Properties predicted by machine learning

When Ir2Ge2O7 in P21/m is calculated with ML-HSE06 (remark: without LO-TO splitting), the top optical phonon is 908 cm-1. When Y4Sn2PPb3Se6 in P1 is calculated with ML-r²SCAN+rVV10 (remark: without LO-TO splitting), the top optical phonon is 247 cm-1.